Rough figures, taken from calculations and perturbed at random.

With the approximate r2SCAN+rVV10 with HSE06 band edges functional, the band offset CBM(MoS2) − CBM(GaSe) for the 2D heterostructure MoS2/GaSe works out to about -0.7 eV.
In the case of In0.0625Al0.9375As0.0625P0.9375/Al0.6875Ga0.3125As0.375P0.625 on GaP(001), the band offset VBM(In0.0625Al0.9375As0.0625P0.9375) − VBM(Al0.6875Ga0.3125As0.375P0.625) from approximate HSE06 + SOC is about -0.23 eV.
Applied to a nearest-neighbor C_S–O_S pair in 2H-molybdenum disulfide (P63/mmc) (remark: C_S–O_S(0) has its parts in two layers; C_S–O_S(-1) has its parts in two layers), approximate r2SCAN gives the (0/-) CTL above the VBM as about 0.51 eV.
Note that the approximate r2SCAN strongest segregation energy for Al with Ag in solid solution (450 K) is -0.1 eV.
The table lists the approximate r2SCAN interfacial segregation energy (Ge bulk reference) for Cu_i at the Ge/Si0.25Ge0.75(001) heterointerface (sheet concentration of 0.79×10¹⁴ atoms/cm²) (remark: another sort of site lies lower; the alloy is an ordered stand-in) as about -0.2 eV.
According to approximate r2SCAN with HSE06 band edges, the hole barrier height for the Nb3Sn/AlGaAs2(110) metal-semiconductor junction (remark: this method failed its lab check) equals about 1.06 eV.
